Machine-learning estimates, not calculations

Within estimated r2SCAN+rVV10, the cubic NiMnSb(110)/orthorhombic FeAl<sub>3</sub>Si<sub>2</sub>(001) interface is found to have an ideal work of separation (W<sub>sep</sub>) of 2.4 J m⁻². Within estimated r2SCAN+rVV10, the fluorite-structured NiSi<sub>2</sub>(110)–Sc(0001) interface (remark: this method has passed no lab check, and failed one on pairs that react) is found to have a separation work of 3.8 J m⁻².